Estimates, from a fitted model

Columns: ML-estimated Debye temperature [kelvin]; ML-estimated tensile modulus [GPa]; ML-estimated linear coefficient of thermal expansion [10⁻⁶ K⁻¹]; ML-estimated thermal conductivity [W m⁻¹ K⁻¹]; ML-estimated bulk modulus [GPa]
OsPd2 | 363, 294, 8.8, 67, 254
Mn₃PtO | 328, 179, 12.4, 10, 130
KPr2RbS4 | 262, 63, 16.1, 2.2, 42.0
K₄BaAs₂ (R3̄m, No. 166) | 182, 22.0, 32.5, 0.9, 18.5
YLiAs₂ | 307, 97, 16.8, 12, 67
K₂Pd₃S₄ (Fddd, No. 70) | 183, 26.3, 26.9, 2.3, 26.2
Sr11In9Pd4 | 196, 46.4, 19.2, 12, 38.6
W₅Cu | 349, 332, 6.1, 31, 299
CoAgAs | 261, 110, 15.2, 8, 117
ZnNi₃O (Pm3̄m, No. 221) | 338, 160, 12.6, 19, 170
VFe₀.₉₅S₀.₀₁Se₀.₉₉ | 337, 134, 14.2, 5.5, 94
Yb₂ZnS₄ | 265, 76, 9.0, 2.4, 73
LaNbGe | 250, 100, 10.1, 3.7, 76
CeW₂Si₂N | 364, 259, 8.1, 8, 191
SiErPd (P6̄m2, No. 187) | 297, 154, 12.0, 13, 125
NaHoTe₂ | 192, 48.4, 18.7, 1.7, 31.9